Surrogate-model predictions

pyrochlore Gd2Sn2O7(110)/cubic La2Hf2O7(110) interface; ML-predicted r2SCAN+rVV10; work of separation: 2.8 J/m^2
hexagonal close-packed Os(10-11)/cubic LiZn(111) interface; ML-predicted r2SCAN+rVV10; work of separation: 3.6 J/m^2
body-centered cubic Li(110)/trigonal SiO2(01-11) interface; ML-predicted r2SCAN+rVV10 (remark: this method failed a lab check: work of separation); work of separation: 2.7 J/m^2
hcp Er(0001)/monoclinic Pt3Si(11-1) interface; ML-predicted r2SCAN+rVV10; work of separation: 4.5 J/m^2
trigonal Ta2C(0001)/CsCl-type TbMg(110) interface; ML-predicted r2SCAN+rVV10; work of separation: 2.9 J/m^2
TiSi(110) (FeB structure)/Ir(001) interface; ML-predicted r2SCAN+rVV10 (remark: this method has passed no lab check, and failed one on pairs that react); work of separation: 4.8 J/m^2
cubic Lu2Ti2O7(100)/tetragonal K2PtCl4(001) interface; ML-predicted r2SCAN+rVV10; work of separation: 0.8 J/m^2
La(001) on NaCl(110) (rock salt structure); ML-predicted r2SCAN+rVV10 (remark: this method failed a lab check: a work of adhesion's change between two substrates); work of separation: 0.6 J/m^2
D03 LaMg3(111)/cubic Ir(110) interface; ML-predicted r2SCAN+rVV10; work of separation: 4.5 J/m^2
hexagonal Ti(10-11)/cubic Ba3SnO(100) interface; ML-predicted r2SCAN+rVV10; work of separation: 2 J/m^2
hexagonal TaB2(10-12)/high-temperature BaGeO3(001) interface; ML-predicted r2SCAN+rVV10 (remark: this method failed a lab check: work of separation); work of separation: 1.5 J/m^2
Fm-3m SrF2(110) on Pca21 CoAsS(120); ML-predicted r2SCAN+rVV10; work of separation: 0.5 J/m^2
tetragonal TaRu(101)/orthorhombic Ag3Sn(001) interface; ML-predicted r2SCAN+rVV10; work of separation: 3 J/m^2
cubic Fe(110)/trigonal Ni2In3(01-11) interface; ML-predicted r2SCAN+rVV10; work of separation: 2.6 J/m^2
B32 LiGa(111)/tetragonal TaO2(110) interface; ML-predicted r2SCAN+rVV10; work of separation: 1.2 J/m^2
orthorhombic P(010)/cubic BeSe(110) interface; ML-predicted r2SCAN+rVV10; work of separation: 0.2 J/m^2